# Approximate values from a learned model for materials that may not exist (not simulated directly)

ML-r2SCAN run on SrGdLuO₄ [Imma, No. 74] finished: min(E_non-FM) − EFM = -2 meV per magnetic atom
ML-r2SCAN+rVV10 run on LiBaB₃S₆ [P3̄1m, No. 162] finished: density = 2.56 g cm⁻³
ML-r2SCAN run on manganese(III) phosphate [C2/c, No. 15] finished: elastic constant C66 = 63.5 GPa
ML-r2SCAN+rVV10 with HSE06 band edges run on FeSi(100) (P2₁3)/InVO₄(010) (Cmcm) heterojunction finished: Ec(FeSi) - Ec(InVO₄) = -0.53 eV
ML-r2SCAN+U shifted to the HSE06 gap run on Sr₄W₅O₁₃ [P1̄, No. 2] finished: refractive index n (λ = 589 nm) = 2.53
ML-r2SCAN shifted to the HSE06 gap run on Rb₇Sc₄Al₃HgF₃₀ [C2, No. 5] finished: refractive index along the c axis at 589 nm = 1.44
ML-r2SCAN run on CsCr₃Se₅ [C2/m, No. 12] finished: Debye temperature θD from the average phonon frequency = 311 K
ML-r2SCAN+U run on CsCuPdO₂ [P2₁, No. 4] finished: min(E_non-FM) − EFM = -5 meV per magnetic atom